* S<sub>6</sub>Sc<sub>3</sub>Sn (No. 41): ML-r2SCAN predicted band-gap energy 0.03 eV
* Ba2Ca3ScBi4Sb2 (Cm): ML-r2SCAN+rVV10 predicted band-gap energy 0.00 eV